Estimated by a model fitted to DFT

SiO2(001) [P4_12_12]/orthorhombic GeSe(001) interface
functional: ML-r²SCAN+rVV10
work of separation: 1 J/m²

tetragonal Si3Ge(112) [diamond structure (110)]/cubic Cu3TaS4(110) interface
functional: ML-r²SCAN+rVV10
work of separation: 1.16 J/m²

P63/mmc AuSn(10-11) on P4/mmm FePt(001)
functional: ML-r²SCAN+rVV10
work of separation: 3.35 J/m²

orthorhombic Ir2Si(010)/tetragonal YSi2(001) interface
functional: ML-r²SCAN+rVV10
work of separation: 3.76 J/m²